Estimates, from a fitted model

ML-estimated electron affinity E_A [eV]
Zn<sub>1.69</sub>Sn<sub>0.31</sub>N<sub>2</sub>: 3.87
Ge<sub>0.8</sub>Sn<sub>0.2</sub>Se<sub>2</sub>: 4.45
K<sub>2</sub>AgC<sub>3</sub>Se<sub>3</sub>N<sub>3</sub>: 2.36
ordered CaS<sub>0.5</sub>Se<sub>0.5</sub>: 2.26
Si<sub>0.4</sub>Al<sub>0.6</sub>: 3.66
CsPd: 1.46
CaCr2S4: 4.13
OS: 3.61
Ba<sub>0.03</sub>Sr<sub>0.97</sub>Se (No. 225): 2.04
thallium tin trichloride (No. 221): 3.09
Te0.68S0.32: 4.50
SbH<sub>5</sub>: 2.19
Sn1.03Te0.9S0.1: 4.15
K<sub>3</sub>Mo<sub>3</sub>S<sub>7</sub>Cl<sub>7</sub>: 4.13
W<sub>2</sub>S<sub>7</sub>: 4.12
Cl9Cs2KPbSn2: 2.63